These calculated values have been blurred a little, so none is exact

* α-Al2O3 (space group R-3c), Mg on Al's site next to a vacancy of Al: approximate HSE06 (remark: Mg_Al–v_Al(0) can rearrange into a lower defect; Mg_Al–v_Al can rearrange into a lower defect) transition level above valence band (0/-1) 1.59 eV
* wurtzite AlN (space group P63mc), Be substituting for Al adjacent to the Be-on-Al substitution: approximate HSE06 (-1/-2) level measured from the valence band maximum 1.51 eV
* monoclinic HfO2 (space group P21/c), N on O's site next to interstitial F: approximate HSE06 (remark: N_O–F_i(+3) can rearrange into a lower defect; the host may rearrange around N_O–F_i(+3); N_O–F_i(+2) can rearrange into a lower defect; the host may rearrange around N_O–F_i(+2); N_O–F_i can rearrange into a lower defect) +3/+2 thermodynamic level (from VBM) 1.67 eV
* β-Ga2O3, N replacing an O atom beside Fe in place of one Ga atom: approximate HSE06 (remark: Fe_Ga–N_O(+2) has rearranged away from the named sites; the host may rearrange around Fe_Ga–N_O(+2)) thermodynamic charge transition level (+2/+1) from the valence band 1.58 eV
* zinc-blende SiGe (space group F-43m), V_Si vacancy beside a P atom occupying a Ge site, an ordered alloy: approximate HSE06 (remark: at or just beyond a band edge in HSE06) transition level above valence band (-2/-3) 1.1 eV
* monoclinic ZrO2 (space group P21/c), V_O vacancy beside Ta at a Zr site: approximate HSE06 location of ε(-1/-3) above the valence band edge 4.99 eV
* β-Si3N4 (space group P63/m), Si_N-Ti_Si pair: approximate HSE06 (remark: some electrons of Si_N–Ti_Si(-3) may be the host's own; some electrons of Si_N–Ti_Si(-4) may be the host's own; Si_N–Ti_Si(-4) may not be converged) transition level above valence band (-3/-4) 5.43 eV
* α-quartz SiO2, C substituting for Si next to an O_i interstitial: approximate HSE06 (remark: C_Si–O_i(-2) is lower with its parts further apart) transition level for 0/-2 relative to the VBM 4.5 eV
* diamond cubic Si (space group Fd-3m), nearest-neighbour configuration of Au substituting for Si and one B atom in place of a host Si atom: approximate HSE06 (remark: at or just beyond a band edge in HSE06) thermodynamic +2/+1 level above the valence band 0.12 eV
* bixbyite In2O3, Be on In's site: approximate HSE06 (remark: the host may rearrange around Be_In(+1)) transition level above valence band (+1/0) 0.85 eV
* zinc-blende AlAs, missing Al atom beside Si in place of one Al atom: approximate HSE06 (remark: Si_Al–v_Al can rearrange into a lower defect) -1/-2 charge-state transition energy above the VBM 1.39 eV
* diamond, P on C's site next to interstitial H: approximate HSE06 transition level above valence band (+1/0) 1.43 eV
* HfZrO4 (space group Pc), Si_Hf substitutional defect paired with a single N atom replacing O at nearest-neighbour distance, an ordered alloy: approximate HSE06 (remark: N_O–Si_Hf(+4) has rearranged away from the named sites) +4/+3 thermodynamic level (from VBM) 1.92 eV
* cubic Y2O3 (space group Ia-3), N occupying one O site as a nearest neighbour of N at a site normally held by O: approximate HSE06 E(+3/+2) − E_VBM 2.1 eV
* bulk 2H-MoS2, Re on Mo's site next to a vacancy of Mo: approximate HSE06 ε(0/-1) referenced to the valence band edge 0.04 eV
* 4H-SiC, As_Si-Sc_Si pair: approximate HSE06 (+1/0) level measured from the valence band maximum -0.09 eV